Calculated results with some random noise added

According to approximate HSE06, La_Hf-Ti_Hf in hafnon (hafnium silicate) has an E_bind ((La_Hf-Ti_Hf)³⁻ formed from La_Hf⁻ + Ti_Hf²⁻, positive = bound) of -0.71 eV.

At the approximate HSE06 level, N_C-N_i in 4H-silicon carbide shows a transition level ε(+/0) measured from the VBM of 1.09 eV.

According to approximate HSE06, Ti_Ga-V_O in β-gallium oxide (space group C2/m, monoclinic) has an E_bind ((Ti_Ga-V_O)³⁺ formed from Ti_Ga⁺ + V_O²⁺, positive = bound) of -0.47 eV.

At the approximate HSE06 level, O_i-O_i in diamond-cubic germanium shows an E_bind (E_F at the VBM, positive = bound) of 0.65 eV.

According to approximate HSE06, Ca_Zr-H_i in baddeleyite (zirconia) (remark: the host may rearrange around Ca_Zr–H_i(+1); the host may rearrange around Ca_Zr(0)) has an E_bind ((Ca_Zr-H_i)⁺ formed from Ca_Zr⁰ + H_i⁺, positive = bound) of 0.21 eV.

According to approximate HSE06, Mg_Si-V_O in α-quartz silica (remark: the host may rearrange around Mg_Si(0)) has an E_bind (neutral pair from neutral constituents, positive = bound) of 5.02 eV.

According to approximate HSE06, N_Se-H_i in zincblende zinc selenide (space group F-43m, cubic) has an E_bind (neutral pair from neutral constituents, positive = bound) of 4.76 eV.

According to approximate HSE06, Cd on Ga's site next to Fe on Ga's site in wurtzite GaN (space group P63mc) has a transition level ε(0/−) measured from the VBM of 0.15 eV.

At the approximate HSE06 level, Ca on Al's site next to Ca on Al's site in alpha-Al2O3 (space group R-3c) shows a transition level ε(0/−) measured from the VBM of 1.5 eV.

According to approximate HSE06, N_O-N_O in tetragonal ZrSiO4 (zirconium silicate) (space group I41/amd, tetragonal) (remark: the host may rearrange around N_O–N_O(+3)) has a transition level ε(3+/+) measured down from the CBM of 4.41 eV.

At the approximate HSE06 level, diffusion of the F_O-V_O complex in hexagonal ZnO (zinc oxide) (space group P63mc, hexagonal) (wurtzite, triply positive) (remark: The guest and the vacancy have formal charges of one sign, so they may repel, and be kept together only by the definition; The lowest form's or the saddle's largest moves, in the smaller cell and then in HSE06, add up to over 0.8 Å, so HSE06's value is less sure) shows a migration barrier in the (0 0 1) plane of 1.56 eV.

At the approximate HSE06 level, Mg_Sc-Mg_Sc in C-type scandium oxide shows a transition level ε(0/2−) measured from the VBM of 1.46 eV.

According to approximate HSE06, N_B-N_B in h-boron nitride has an E_bind (neutral pair from neutral constituents, positive = bound) of 0.41 eV.

At the approximate HSE06 level, V_O-V_O in wurtzite beryllium oxide (space group P63mc, hexagonal) (remark: v_O–v_O(+4) may not be converged) shows a transition level ε(4+/2+) measured down from the CBM of 6.33 eV.

At the approximate HSE06 level, Zr on Al's site next to a vacancy of Al in wurtzite AlN (space group P63mc) shows a transition level ε(−/2−) measured from the VBM of 2.45 eV.

At the approximate HSE06 level, La on Zr's site next to La on Zr's site in HfZrO4 (space group Pc) (an ordered alloy) (remark: La_Zr–La_Zr(0) has rearranged away from the named sites; the host may rearrange around La_Zr–La_Zr(0)) shows an E_bind (neutral pair from neutral constituents, positive = bound) of 1.59 eV.

According to approximate r2SCAN, interstitial La diffusion in orthorhombic Si2N2O (disilicon dinitride oxide) (space group Cmc21, orthorhombic) (orthorhombic, triply positive) has a [0 0 1] migration barrier of 1.46 eV.

At the approximate HSE06 level, Mo_W-V_W in tungstenite (tungsten disulfide) (space group P63/mmc, hexagonal) shows an E_bind ((Mo_W-V_W)⁻ formed from Mo_W⁰ + V_W⁻, positive = bound) of 0.16 eV.

According to approximate HSE06, interstitial Sb diffusion in orthorhombic YF3 (yttrium fluoride) (space group Pnma, orthorhombic) (orthorhombic, singly negative) (remark: The r2SCAN search in 64 sites also met a path whose top is at only about 0.5 eV; The lowest form's or the saddle's largest moves, in the smaller cell and then in HSE06, add up to over 0.8 Å, so HSE06's value is less sure) has a migration barrier in the (0 1 0) plane of 0.33 eV.

According to approximate HSE06, Hf_In-F_i in monoclinic InGaZnO4 (IGZO) (space group P2/m, monoclinic) (an ordered alloy) (remark: Hf_In–F_i can rearrange into a lower defect; F_i can rearrange into a lower defect) has an E_bind (neutral pair from neutral constituents, positive = bound) of 2.55 eV.

At the approximate HSE06 level, Na_Sn-V_O in alpha-tin monoxide (space group P4/nmm, tetragonal) shows an E_bind (E_F at the CBM, positive = bound) of -0.35 eV.

According to approximate HSE06, Al_La-N_O in A-type lanthanum oxide (remark: Al_La–N_O(+5) may not be converged) has a transition level ε(5+/4+) measured from the VBM of 1.35 eV.

According to approximate HSE06, P_Si-H_i in diamond cubic silicon has an E_bind ((P_Si-H_i)⁰ formed from P_Si⁺ + H_i⁻, positive = bound) of 1.3 eV.

At the approximate HSE06 level, B on C's site next to Sn on C's site in C (space group Fd-3m) shows a transition level ε(0/−) measured from the VBM of 2.25 eV.